Values estimated by a neural network for possibly hypothetical materials (not first-principles results):

According to ML-r2SCAN+U, Cd₃MnBa₃O₈ in Fm3̄m, cubic has an effective mass of a hole (m*h) of 1.40 m0.